# Neural-network predictions for real and hypothetical materials

When YTaO4 (Amm2) is calculated with ML-r2SCAN, the electronic permittivity is 4.53. We ran ML-r2SCAN on Sr3YZr(131) (Cmcm, no. 63) and found that its work function is 2.79 eV. We ran ML-r2SCAN+rVV10 with HSE06 band edges on the Zn(0001)/anatase-structured TiO2(101) interface and found that its electron barrier is 0.17 eV. When a HgCdTe (Hg content 62.5%)/In0.4375Ga0.5625As0.5Sb0.5 heterostructure, (001) orientation, at the in-plane lattice constant of CdTe is calculated with ML-HSE06 with spin–orbit coupling (remark: this method failed a lab check), the hole barrier from the first layer into the second is -0.30 eV. When I2Te2V(001) (C2/m, no. 12) is calculated with ML-r2SCAN+rVV10, the surface energy is 0.14 J/m2. When the interface between crystalline TaC and amorphous Al2O3 is calculated with ML-r2SCAN (remark: a learned potential made the glass), the unrelaxed work of separation is 1.45 J/m². When Sb6Sc5 (Imm2, no. 44) is calculated with ML-HSE06, the estimated band gap is 0.00 eV. When O6PtSr4 (R-3c, no. 167) is calculated with ML-r2SCAN, the mean linear thermal expansion at 300 K is 11.9 ppm/K.